Predictions of a model fitted to DFT for real and hypothetical materials (not calculations):

Q: What does ML-r²SCAN with HSE06's shift give for a-GeSiS (atomic ratio Ge:Si:S = 24:33:43) (remark: a learned potential made the glass; this method failed a lab check)?
A: The estimated Tauc optical gap is 1.4 eV.

Task: estimate the ML-r²SCAN with HSE06's shift result for amorphous Zr35Hf33Mg32 oxide (remark: a learned potential made the glass; this method failed a lab check).
Answer: estimated Tauc optical gap 5.4 eV

Q: What does ML-r²SCAN with HSE06's shift give for a-Zr29.3Si6.4O50.2N14.1 (remark: a learned potential made the glass; this method failed a lab check)?
A: The estimated Tauc optical gap is 3.8 eV.

Task: estimate the ML-r²SCAN with HSE06's shift result for a-InSiSe (atomic ratio In:Si:Se = 8:22:70) (remark: a learned potential made the glass; this method failed a lab check).
Answer: estimated Tauc optical gap 2.0 eV

Task: estimate the ML-r²SCAN with HSE06's shift result for a-ZrTeSe (atomic ratio Zr:Te:Se = 15:2:83) (remark: a learned potential made the glass; this method failed a lab check).
Answer: estimated Tauc optical gap 1.4 eV

Q: What does ML-r²SCAN with HSE06's shift give for a-GeSbTeSe (atomic ratio Ge:Sb:Te:Se = 30:37:18:15) (remark: a learned potential made the glass; this method failed a lab check)?
A: The estimated Tauc optical gap is 0.3 eV.

Task: estimate the ML-r²SCAN with HSE06's shift result for a-Si17.2Y16.8B2.6O63.4 (remark: a learned potential made the glass; this method failed a lab check).
Answer: estimated Tauc optical gap 6.3 eV

Task: estimate the ML-r²SCAN with HSE06's shift result for a-Mg23.1Ta15.4O61.5 (remark: a learned potential made the glass; this method failed a lab check).
Answer: estimated Tauc optical gap 5.0 eV

Task: estimate the ML-r²SCAN with HSE06's shift result for a-SnGeTeSe (atomic ratio Sn:Ge:Te:Se = 7:24:35:34) (remark: a learned potential made the glass; this method failed a lab check).
Answer: estimated Tauc optical gap 0.8 eV

Q: What does ML-r²SCAN with HSE06's shift give for a-GeTeSe (atomic ratio Ge:Te:Se = 28:18:54) (remark: a learned potential made the glass; this method failed a lab check)?
A: The estimated Tauc optical gap is 1.3 eV.

Task: estimate the ML-r²SCAN with HSE06's shift result for a-La33Mg8.8O58.2 (remark: a learned potential made the glass; this method failed a lab check).
Answer: estimated Tauc optical gap 4.9 eV

Q: What does ML-r²SCAN with HSE06's shift give for a-Sn17.2In11Al8.4O63.4 (remark: a learned potential made the glass; this method failed a lab check)?
A: The estimated Tauc optical gap is 2.5 eV.